Predictions of a model fitted to DFT for materials that may not exist.

[ML-RPBE] nickel disulfide (NiS2) (C2/c), (1 0 0) surface: adsorption energy of HCOO by RPBE = 0.02 eV
[an ML model of the study of adsorption in HSE06 (starting from r²SCAN's structures)] Sc8CS3 (R-3m), (11-23) surface: adsorption energy of H by HSE06 = -1.31 eV
[an ML model of the study of adsorption in HSE06+D4 (starting from r²SCAN+rVV10's structures)] ZnAs2 (Pna21), (210) surface: adsorption energy of CO by HSE06+D4 = -0.45 eV
[an ML model of the study of adsorption in HSE06 (starting from r²SCAN+rVV10's structures)] AgAlTe2 (I-42d), (110) surface: adsorption energy of CO by HSE06 = -0.40 eV
[ML-RPBE] dimanganese boride (Mn2B) (I4/mcm), (0 0 1) surface: adsorption energy of N by RPBE = -1.46 eV
[an ML model of the study of adsorption in HSE06+D4 (starting from r²SCAN's structures)] ScMg2Se3 (C2/m), (0 0 1) surface: adsorption energy of CO by HSE06+D4 = -0.86 eV
[ML-RPBE] Li8GeO3N2 (I-4m2), (001) surface: adsorption energy of O by RPBE = 1.47 eV
[ML-RPBE] RhCoTe4 (P2/m), (1 0 2) surface: adsorption energy of CO by RPBE = -0.74 eV
[an ML model of the study of adsorption in HSE06+D4 (starting from r²SCAN's structures)] Pd2CaP2 (I41/acd), (2 1 1) surface: adsorption energy of CO by HSE06+D4 = -1.05 eV
[ML-BEEF-vdW, on RPBE's structures] AgV2Mg4SrP2 (Cmm2), (0 1 0) surface: adsorption energy of O by BEEF-vdW = -1.74 eV
[an ML model of the study of adsorption in HSE06 (starting from r²SCAN's structures)] Sc7Pb2N6 (P-6m2), (0001) surface: adsorption energy of O by HSE06 = 1.11 eV
[ML-DFT (r2SCAN)] lead zinc tungstate (Pb2ZnWO6) (Fm-3m), (1 0 0) surface: adsorption energy of H by r2SCAN = 0.07 eV